{"compound": "KSe4Y", "space_group": "P4/nbm, tetragonal", "method": "ML-r²SCAN+rVV10", "splitting between the lowest and second-lowest conduction bands [eV]": 0.30}
{"compound": "AgCo2H3O10Se2", "space_group": "C2/m, monoclinic", "method": "ML-r²SCAN shifted to the HSE06 gap", "maximum theoretical PV efficiency for a 0.5-micrometer-thick absorber (direct absorption only) [%]": 0.0}